# Properties predicted by machine learning for possibly hypothetical materials (not calculations)

Ag15Nb2S20V3 [P-42m] by ML-r2SCAN+rVV10 → electron mass (in the ab plane) 6.8 m_e
CaCl6Na2Pb [R3] by ML-r2SCAN → electron mass (in the ab plane) 1.48 m_e
AgAsBa [P6_3mc] by ML-r2SCAN → electron mass (in the ab plane) 0.166 m_e
Cd2O7RaSn2 [I4/mmm] by ML-r2SCAN → electron mass (in the ab plane) 0.194 m_e
CuB4AlTe8 [P-42m] by ML-r2SCAN+rVV10 → electron mass (in the ab plane) 0.36 m_e
CaCl8Mn3 [R-3m] by ML-r2SCAN+U → electron mass (in the ab plane) 1.53 m_e
CeH2LaS2 [P-6m2] by ML-r2SCAN → electron mass (in the ab plane) 0.91 m_e
AgO2Y [R-3m] by ML-r2SCAN → electron mass (in the ab plane) 0.70 m_e
Br2CsFr [P4/mmm] by ML-r2SCAN+rVV10 → electron mass (in the ab plane) 0.35 m_e
NaC3O3N3H3Cl [R3m] by ML-r2SCAN+rVV10 → electron mass (in the ab plane) 3.5 m_e
Ca3GdIrO6 [R-3c] by ML-r2SCAN → electron mass (in the ab plane) 5.1 m_e
Ca3LaO6Sc [R-3c] by ML-r2SCAN → electron mass (in the ab plane) 3.1 m_e
EuNbO6Ti [P-31c] by ML-r2SCAN → electron mass (in the ab plane) 18.6 m_e
BaZn2Ge2O7 [I4/mmm] by ML-r2SCAN → electron mass (in the ab plane) 0.274 m_e
Br6LiNpRb [P-31c] by ML-r2SCAN+U+rVV10 → electron mass (in the ab plane) 34 m_e
K2W3O9(TeO3) [P31c] by ML-r2SCAN → electron mass (in the ab plane) 2.72 m_e